Crystal, Theory, Remark, Electron barrier from the first layer into the second [eV]
InP/Hg0.0625Zn0.9375Te on InP(001), ML-HSE06 + spin-orbit coupling, this method failed a lab check, 1.01
junction between ZnTe and Zn0.625Cd0.375S0.5Te0.5 (substrate: Zn0.125Cd0.875Te(001)), ML-HSE06 + spin-orbit coupling, this method failed a lab check, -0.65
junction between InSb and In0.875Al0.125Sb (substrate: In0.75Ga0.25Sb(001)), ML-HSE06 + spin-orbit coupling, this method failed a lab check, 0.13
junction between In0.25Ga0.75As and Ge (substrate: Si0.625Ge0.375(001)), ML-HSE06 + spin-orbit coupling, this method failed a lab check, 0.25
junction between In0.0625Ga0.9375As and In0.1875Al0.8125P (substrate: GaAs(110)), ML-HSE06 + spin-orbit coupling, this method failed a lab check, 0.04
junction between GaAs0.1875Sb0.8125 and In0.1875Al0.8125As0.9375Sb0.0625 (substrate: InAs0.75P0.25(001)), ML-HSE06 + spin-orbit coupling, this method failed a lab check, 0.19
junction between Si0.5625Ge0.4375 and Si0.1875Ge0.8125 (substrate: GaAs(001)), ML-HSE06 + spin-orbit coupling, this method failed a lab check, 0.36
junction between GaAs0.4375P0.5625 and In0.5625Al0.4375As0.6875Sb0.3125 (substrate: InP(001)), ML-HSE06 + spin-orbit coupling, this method failed a lab check, 0.11
In0.5Al0.3125Ga0.1875As/In0.3125Al0.3125Ga0.375As on InP(001), ML-HSE06 + spin-orbit coupling, this method failed a lab check, 0.06
junction between Al0.0625Ga0.9375N and In0.0625Al0.9375N (substrate: Al0.1875Ga0.8125N(10−10)), ML-HSE06 + spin-orbit coupling, this method failed a lab check, 0.75
GaSb/In0.875Al0.125P on InP(110), ML-HSE06 + spin-orbit coupling, this method failed a lab check, -0.27
junction between In0.25Ga0.75P and AlAs (substrate: InP(001)), ML-HSE06 + spin-orbit coupling, this method failed a lab check, 0.10
In0.25Al0.4375Ga0.3125N/Mg0.125Cd0.0625Zn0.8125O on ZnO(10−10), ML-HSE06 + spin-orbit coupling, this method failed a lab check, -0.16
junction between InAs0.625P0.375 and In0.6875Al0.3125As (substrate: InAs(001)), ML-HSE06 + spin-orbit coupling, this method failed a lab check, 0.22
junction between In0.0625Al0.9375N and In0.125Al0.375Ga0.5N (substrate: In0.3125Al0.6875N(10−10)), ML-HSE06 + spin-orbit coupling, this method failed a lab check, -0.77
junction between Al0.9375Ga0.0625As0.375P0.625 and AlN0.625P0.375 (substrate: GaAs(001)), ML-HSE06 + spin-orbit coupling, this method failed a lab check, 0.09